Neural-network predictions for materials that may not exist (not calculations)

With ML-DFT (r2SCAN), we obtain for the (10-11) surface of In2BP3O12 [P6_3/m] a surface energy per unit area of 0.9 J m-2. With ML-DFT (r2SCAN), we obtain for the (102) surface of HfTi2Sb [P42/mmc] a surface energy per unit area of 1.5 J m-2. With ML-DFT (r2SCAN), we obtain for the (10-10) surface of Y6Ag5Sb5 [P-62m] a surface energy per unit area of 1.0 J m-2. With ML-DFT (r2SCAN), we obtain for the (10-110) surface of Hf3AlGa3Ag15Au [R-3m] a surface energy per unit area of 1.1 J m-2.